Machine-learning estimates, not calculations

compound; functional; remark; work per unit area to separate the interface into two free surfaces [J/m2]
magnesium tetraboride (100) [Pnma] covered by YZn (111) [Pm-3m]; ML-r2SCAN+rVV10; this method failed a lab check: work of separation; 2.67
titanium nitride (100) [Fm-3m] covered by platinum monogermanide (011) [Pnma]; ML-r2SCAN+rVV10; -; 1.35